These calculated values have been blurred a little, so none is exact

Formula	Case	Functional	Remark	Result
zinc-blende BAs	H atom at an interstitial site beside a vacant As site	approximate HSE06	v_As–H_i(0) can rearrange into a lower defect; v_As–H_i can rearrange into a lower defect; v_As(0) can rearrange into a lower defect	binding energy (positive if they attract) (between neutral defects) 3.51 eV
wurtzite AlN	Sc on Al's site next to interstitial H	approximate HSE06	-	binding energy evaluated at mid-gap 0.17 eV